# Predictions of a model fitted to DFT for materials that may not exist

B<sub>55</sub>Ni<sub>22</sub>Zr<sub>17</sub>Al<sub>6</sub> glass by ML-r2SCAN (remark: a learned potential made the glass) -> formation energy -0.36 eV/atom
C<sub>18</sub>H<sub>14</sub>Cl<sub>2</sub>N<sub>2</sub>Zn in P-1, triclinic by ML-r2SCAN+rVV10 -> mean electron mass 7.0 electron masses
(100) Ti<sub>3</sub>BAl surface in Pm-3m, cubic by ML-RPBE -> adsorption energy of H by RPBE -0.84 eV
β-Ga<sub>1.5</sub>Al<sub>0.5</sub>O<sub>3</sub>–β-Ga<sub>0.75</sub>Al<sub>1.25</sub>O<sub>3</sub> heterointerface, coherently strained to (−201)-oriented β-Ga<sub>2</sub>O<sub>3</sub> by an ML model of a dielectric-dependent hybrid+SOC (remark: this method failed a lab check) -> hole barrier from the first layer into the second 0.25 eV
Ra<sub>3</sub>Tm<sub>4</sub>In<sub>2</sub>O<sub>12</sub> in Pnma, orthorhombic by ML-r2SCAN+rVV10 -> hole mass 2.65 m_e
CsRb<sub>2</sub>Tl<sub>3</sub>O<sub>6</sub> in I4<sub>1</sub>/a, tetragonal by ML-r2SCAN -> electronic permittivity 4.52
Si<sub>0.44</sub>Ge<sub>0.31</sub>Sc<sub>0.25</sub>O<sub>0.75</sub>N<sub>0.75</sub> glass by ML-r2SCAN with HSE06's shift (remark: a learned potential made the glass; this method failed a lab check) -> predicted Tauc gap 4.14 eV
A15 wolfram, dilute limit of Ag doping by ML-r2SCAN -> heat of solution from its element 2.36 eV
TeO<sub>2</sub>–Y<sub>2</sub>O<sub>3</sub>–TiO<sub>2</sub>–Al<sub>2</sub>O<sub>3</sub> glass (75.4 mol% TeO<sub>2</sub>, 7.7 mol% Y<sub>2</sub>O<sub>3</sub>, 15.3 mol% TiO<sub>2</sub>, 1.6 mol% Al<sub>2</sub>O<sub>3</sub>) by ML-r2SCAN (remark: a learned potential made the glass) -> static dielectric constant 19.9
Y6ZnIn2 in P-62m by ML-r2SCAN -> predicted band gap 0.00 eV
Cs2HgSe2 in I-4m2 by ML-r2SCAN and r2SCAN+rVV10 -> electronic permittivity 4.23
1L PtS<sub>2</sub> on a TaSe<sub>2</sub> electrode by ML-r2SCAN+rVV10 -> unrelaxed work of separation 0.30 J/m²